Machine-learning estimates, not calculations

Calculations on the LaS (100)/SrS (100) interface with estimated r2SCAN+rVV10 (remark: this method failed a lab check: work of separation) yield a work of interfacial separation of 1.34 J m⁻².

Calculations on Pm-3m ScPd3(110) on R-3c AlF3(10-14) with estimated r2SCAN+rVV10 (remark: this method failed a lab check: work of separation) yield a work of interfacial separation of 1.02 J m⁻².

With estimated r2SCAN+rVV10, we obtain for F-43m ScPdSb(110) on P63mc ZnO(0001)B a work of interfacial separation of 2.03 J m⁻².

Calculations on P63/mmc V2GaC(0001) on P-6m2 ZrTe(10-10) with estimated r2SCAN+rVV10 yield a work of interfacial separation of 2.3 J m⁻².

With estimated r2SCAN+rVV10, we obtain for the TmAu (110)/AgBr (111) interface (remark: this method failed a lab check: work of separation) a work of interfacial separation of 1.76 J m⁻².

With estimated r2SCAN+rVV10, we obtain for La (001)/ZrSi₂ (001) (C49 structure) (remark: this method has passed no lab check, and failed one on pairs that react) a work of separation (WoS) of 2.44 J m⁻².

Calculations on Pm-3m Ti3InN(110) on Fd-3m Ca2Nb2O7(110) with estimated r2SCAN+rVV10 (remark: this method failed a lab check: work of separation) yield a work of interfacial separation of 2.17 J m⁻².

Calculations on the LaPt₂ (111)/Na₂O (110) interface with estimated r2SCAN+rVV10 (remark: this method failed a lab check: work of separation) yield a work of interfacial separation of 1.56 J m⁻².

With estimated r2SCAN+rVV10, we obtain for the Ac (111)/Sr₃SiO (100) interface (remark: this method failed a lab check: work of separation) a work of interfacial separation of 0.83 J m⁻².

Calculations on the YNi₂ (110)/LaP (100) interface with estimated r2SCAN+rVV10 (remark: this method failed a lab check: work of separation) yield a work of interfacial separation of 2.23 J m⁻².

With estimated r2SCAN+rVV10, we obtain for the PaN (100)/CaHCl (001) interface (remark: this method failed a lab check: work of separation) a work of interfacial separation of 0.61 J m⁻².

Calculations on the CuAl (101̄)/Au (110) interface with estimated r2SCAN+rVV10 yield a work of interfacial separation of 3.08 J m⁻².

Calculations on the Ba₂ZnBi₂ (010)/Rb₂TeCl₆ (100) interface with estimated r2SCAN+rVV10 yield a work of interfacial separation of 0.31 J m⁻².

Calculations on the Ni₃C (101̄4)/Ag₂O (100) interface with estimated r2SCAN+rVV10 (remark: this method failed a lab check: work of separation) yield a work of interfacial separation of 3.37 J m⁻².

Calculations on the YMg (100)/SiSe₂ (010) interface with estimated r2SCAN+rVV10 (remark: this method failed a lab check: work of separation) yield a work of interfacial separation of 2.95 J m⁻².

With estimated r2SCAN+rVV10, we obtain for the PtSi (101)/MgF₂ (110) interface (remark: this method failed a lab check: work of separation) a work of interfacial separation of 0.57 J m⁻².

Calculations on I4/mcm Mo5Ge3(101) on I4/mmm TiAl3(112) with estimated r2SCAN+rVV10 yield a work of interfacial separation of 3.42 J m⁻².

Calculations on the NdTe (100)/Na (110) interface with estimated r2SCAN+rVV10 yield a work of interfacial separation of 0.48 J m⁻².

Calculations on Fd-3m LuRh2(111) on P-3m1 ZrTe2(0001) with estimated r2SCAN+rVV10 yield a work of interfacial separation of 1.69 J m⁻².

Calculations on Tl(0001) on Sr-ended SrZrO3(010) (orthorhombic perovskite structure) with estimated r2SCAN+rVV10 (remark: this method failed a lab check: a work of adhesion's change between two substrates) yield a work of separation (WoS) of 0.6 J m⁻².

Calculations on the ZrTe (101̄1)/Mg₂PN₃ (100) interface with estimated r2SCAN+rVV10 (remark: this method failed a lab check: work of separation) yield a work of interfacial separation of 1.5 J m⁻².

Calculations on Fd-3m ScNi2(110) on Pm-3m ThTe(100) with estimated r2SCAN+rVV10 yield a work of interfacial separation of 3.89 J m⁻².

Calculations on the Hf₅Ge₃ (0001)/Ti₂GaC (0001) interface with estimated r2SCAN+rVV10 yield a work of interfacial separation of 3.96 J m⁻².

With estimated r2SCAN+rVV10, we obtain for the ThN (100)/La₃TaO₇ (001) interface (remark: this method failed a lab check: work of separation) a work of interfacial separation of 2.24 J m⁻².

Calculations on TiAl (101)/ZnTiO₃ (0001) (ilmenite structure) with estimated r2SCAN+rVV10 (remark: this method failed a lab check: a work of adhesion's change between two substrates) yield a work of separation (WoS) of 1.76 J m⁻².

Calculations on the CrSb (101̄0)/body-centered cubic W (110) interface with estimated r2SCAN+rVV10 yield a work of interfacial separation of 3.41 J m⁻².

With estimated r2SCAN+rVV10, we obtain for Al (001)/Sc₂Si₂O₇ (110) (thortveitite structure) (remark: this method failed a lab check: a work of adhesion's change between two substrates) a work of separation (WoS) of 0.65 J m⁻².

With estimated r2SCAN+rVV10, we obtain for the Ti (101̄1)/Ag₂SiO₃ (001) interface (remark: this method failed a lab check: work of separation) a work of interfacial separation of 3.85 J m⁻².

With estimated r2SCAN+rVV10, we obtain for the AuZn (111)/hexagonal CdSe (0001)A interface (remark: this method failed a lab check: work of separation) a work of interfacial separation of 1.09 J m⁻².

With estimated r2SCAN+rVV10, we obtain for the Pd₃S (001)/TmTl (111) interface a work of interfacial separation of 3.48 J m⁻².

Calculations on the TaN (101̄0) [P6̄m2]/ZrN (100) interface with estimated r2SCAN+rVV10 yield a work of interfacial separation of 2.2 J m⁻².

Calculations on Hf (0001)/N-terminated Ta₂N (0001) (ε-Fe2N structure) with estimated r2SCAN+rVV10 (remark: this method has passed no lab check, and failed one on pairs that react) yield a work of separation (WoS) of 5.42 J m⁻².